Estimated by a model fitted to DFT

[ML-r2SCAN+rVV10] orthorhombic Nb2C (100)/orthorhombic TlAgTe (100) interface (remark: this method failed a lab check: work of separation): separation work = 2.1 J/m2
[ML-r2SCAN+rVV10] I4/mmm In(101) on Pm-3m KMgF3(110) (remark: this method failed a lab check: work of separation): separation work = 0.3 J/m2
[ML-r2SCAN+rVV10] P63mc GaN(0001)B on R3m MoS2(0001): separation work = 0.5 J/m2
[ML-r2SCAN+rVV10] hexagonal NdGa2 (10-12)/tetragonal Pd4S (001) interface: separation work = 3.7 J/m2
[ML-r2SCAN+rVV10] hexagonal SrAg5 (0001)/cubic NdSe (100) interface: separation work = 1.2 J/m2
[ML-r2SCAN+rVV10] hexagonal PdTe (10-10)/hexagonal Zr (10-11) interface: separation work = 3.2 J/m2
[ML-r2SCAN+rVV10] cubic HoTl (111)/rhombohedral CrBr3 (0001) interface (remark: this method failed a lab check: work of separation): separation work = 1 J/m2
[ML-r2SCAN+rVV10] cubic CsAu (110)/orthorhombic BaPbO3 (001) interface: separation work = 0.9 J/m2
[ML-r2SCAN+rVV10] fcc Cu (100)/trigonal CdAs2O6 (10-10) interface (remark: this method failed a lab check: work of separation): separation work = 2.1 J/m2
[ML-r2SCAN+rVV10] Pnma LaYO3(001) on Fddd Ag2SO4(011): separation work = 1.3 J/m2
[ML-r2SCAN+rVV10] I4/m Ti5Te4(110) on Fd-3m TiW(100) [bcc (100)]: separation work = 1.9 J/m2
[ML-r2SCAN+rVV10] cubic ScPt (110)/TiO2 (101) (P4_2/mnm) interface (remark: this method failed a lab check: work of separation): separation work = 2.3 J/m2
[ML-r2SCAN+rVV10] I-42d SiO2(001) on Fd-3m Gd2Ti2O7(100): separation work = 2.1 J/m2
[ML-r2SCAN+rVV10] orthorhombic RuB2 (100)/hexagonal Sc2O2S (0001) interface (remark: this method failed a lab check: work of separation): separation work = 1.3 J/m2
[ML-r2SCAN+rVV10] MoSi2-type TaNi2 (110)/fcc Pt (110) interface: separation work = 5.3 J/m2
[ML-r2SCAN+rVV10] tetragonal Ti5Te4 (110)/tetragonal Ba2OTe (001) interface (remark: this method failed a lab check: work of separation): separation work = 0.4 J/m2
[ML-r2SCAN+rVV10] hexagonal Pt2Ge (11-21)/hexagonal K3P (10-10) interface (remark: this method failed a lab check: work of separation): separation work = 1.1 J/m2
[ML-r2SCAN+rVV10] Ibam V6Si5(110) on I-42d SiO2(101) (remark: this method failed a lab check: work of separation): separation work = 2.5 J/m2
[ML-r2SCAN+rVV10] WC-type ZrTe (10-10)/trigonal HfS2 (0001) interface (remark: this method failed a lab check: work of separation): separation work = 0.3 J/m2
[ML-r2SCAN+rVV10] hexagonal TaSi2 (10-11)/orthorhombic ZrSi (010) interface: separation work = 2.9 J/m2
[ML-r2SCAN+rVV10] hexagonal Ru (0001)/cubic ZrIr3 (111) interface: separation work = 6 J/m2
[ML-r2SCAN+rVV10] cubic SiGe (110)/half-Heusler YPtSb (110) interface: separation work = 1.9 J/m2
[ML-r2SCAN+rVV10] Zn (0001) on an Y-terminated YB2 (0001) substrate (remark: this method has passed no lab check, and failed one on pairs that react): ideal work of separation (W_sep) = 2 J/m2
[ML-r2SCAN+rVV10] hexagonal Cd (0001)/cubic SnF3 (100) interface (remark: this method failed a lab check: work of separation): separation work = 0.3 J/m2